Estimates for ideal, clean interfaces

When VRh3 (100) on NbFeSb (100) is calculated with surrogate r2SCAN+rVV10 (remark: this method failed a lab check: work of separation), the work of separation is 4.26 J/m².